Machine-learning estimates, not calculations

Within ML-estimated HSE06, the (Sb_Si–Nb_Si) defect complex in alpha-quartz silica is found to have a binding energy (Nb_Si^+ + Sb_Si^+ ⇌ (Nb_Si-Sb_Si)^2+, energy cost of separating the pair) of -0.73 eV.
Within estimated HSE06, the (Mo_Si–F_O) defect complex in hafnon (hafnium silicate) is found to have a binding energy (neutral defects, energy cost of separating the pair) of 1.7 eV.
The (S_N–C_N) defect complex in beta-silicon nitride (space group P63/m) was studied in ML-estimated HSE06, where its binding energy (C_N^- + S_N^- ⇌ (C_N-S_N)^2-, energy cost of separating the pair) equals -0.23 eV.
Cd on Sn's site next to Mg on Sn's site in rutile SnO2 (space group P42/mnm) was studied in ML-predicted HSE06, where its binding energy (Cd_Sn^0 + Mg_Sn^+ ⇌ (Cd_Sn-Mg_Sn)^+, energy cost of separating the pair) equals 1.25 eV.
The (Zn_Ge–Ga_Ge) defect complex in rutile germanium dioxide was studied in estimated HSE06, where its binding energy (Fermi level at the conduction band minimum, energy cost of separating the pair) equals -0.79 eV.
The (Cl_i–C_O) defect complex in β-gallium oxide (space group C2/m) was studied in ML-HSE06, where its binding energy (Fermi level at the host's own trapped hole's level, energy cost of separating the pair) equals -0.88 eV.
Within ML-predicted HSE06, the (Fe_i–Fe_Zr) defect complex in monoclinic zirconia (space group P21/c) is found to have a binding energy (neutral defects, energy cost of separating the pair) of 3.45 eV.
Within ML-predicted HSE06, the (F_O–As_Be) defect complex in wurtzite beryllium oxide is found to have a binding energy (neutral defects, energy cost of separating the pair) of 4.84 eV.
Within surrogate HSE06, Ag on Zn's site next to C on O's site in wurtzite ZnO (space group P63mc) is found to have a binding energy (Ag_Zn^0 + C_O^+ ⇌ (Ag_Zn-C_O)^+, energy cost of separating the pair) of 2.14 eV.
Pd on Si's site next to interstitial Si in diamond cubic Si (space group Fd-3m) was studied in ML-HSE06, where its binding energy (Pd_Si^0 + Si_i^+ ⇌ (Pd_Si-Si_i)^+, energy cost of separating the pair) equals 2.34 eV.
Within estimated HSE06, Be on Hf's site next to La on Hf's site in HfO2 (space group Pca21) is found to have a binding energy (Be_Hf^2- + La_Hf^- ⇌ (Be_Hf-La_Hf)^3-, energy cost of separating the pair) of 0.25 eV.
The (Re_Al–Ga_Al) defect complex in α-alumina was studied in ML-predicted HSE06, where its binding energy (Ga_Al^0 + Re_Al^0 ⇌ (Ga_Al-Re_Al)^0, energy cost of separating the pair) equals 0.06 eV.
Within surrogate HSE06, Mo on B's site next to Sb on B's site in BN (space group F-43m) is found to have a binding energy (Mo_B^2+ + Sb_B^2+ ⇌ (Mo_B-Sb_B)^4+, energy cost of separating the pair) of -2.16 eV.
The (F_i–W_La) defect complex in rhombohedral perovskite lanthanum aluminate was studied in surrogate HSE06, where its binding energy (W_La^3+ + F_i^0 ⇌ (W_La-F_i)^3+, energy cost of separating the pair) equals 0.31 eV.
Within surrogate HSE06, the (Ca_Ga–C_Ga) defect complex in gallium nitride is found to have a binding energy (C_Ga^+ + Ca_Ga^0 ⇌ (C_Ga-Ca_Ga)^+, energy cost of separating the pair) of 1.52 eV.
The (Si_Y–Cd_Y) defect complex in cubic yttrium oxide (space group Ia-3) was studied in estimated HSE06, where its binding energy (Cd_Y^+ + Si_Y^+ ⇌ (Cd_Y-Si_Y)^2+, energy cost of separating the pair) equals 0.94 eV.